Machine-learning estimates, not calculations

formula  space group  case  theory  remark  result
low quartz (SiO<sub>2</sub>)  -  pair made of Re substituting for Si and Al substituting for Si  ML-estimated HSE06 hybrid DFT  shallow levels aren't counted  transition level above valence band (0/-1) 5.29 eV
monoclinic HfO<sub>2</sub>  P2<sub>1</sub>/c  pair made of Ba substituting for Hf and As substituting for O  surrogate HSE06 hybrid DFT  -  binding energy (positive if they attract) (As_O(+5) + Ba_Hf(0) → As_O–Ba_Hf(+5)) 3.58 eV
2H-WS<sub>2</sub>  P6<sub>3</sub>/mmc  pair made of Na substituting for W and Cu substituting for W  ML-HSE06 hybrid DFT  -  binding energy (positive if they attract) (Fermi level at the conduction band's bottom) -1.2 eV
4H-SiC  -  pair made of a Si-on-C antisite defect and Ga substituting for C  surrogate HSE06 hybrid DFT  shallow levels aren't counted  transition level above valence band (+2/+1) 0.32 eV
ZrO<sub>2</sub>  P2<sub>1</sub>/c  V<sub>Zr</sub>-mediated Lu<sub>Zr</sub> diffusion, monoclinic, -5 charge state  surrogate HSE06 hybrid DFT  -  migration barrier 2.67 eV
β-Ga<sub>2</sub>O<sub>3</sub>  C2/m  pair made of interstitial vanadium and a Ga vacancy  ML-estimated HSE06 hybrid DFT  shallow levels aren't counted  transition level above valence band (+2/+1) 1.38 eV
diamond cubic Si  Fd-3m  Au on Si's site next to interstitial Ni  ML-estimated HSE06 hybrid DFT  -  binding energy (positive if they attract) (Fermi level at mid-gap) 0.64 eV
theta-Al<sub>2</sub>O<sub>3</sub>  -  pair made of Ni substituting for Al and La substituting for Al  ML-HSE06 hybrid DFT  -  binding energy (positive if they attract) (Fermi level at mid-gap) 0.19 eV
w-AlN  -  pair made of Sr substituting for Al and Sn substituting for Al  ML-HSE06 hybrid DFT  shallow levels aren't counted  transition level above valence band (+1/0) 0.85 eV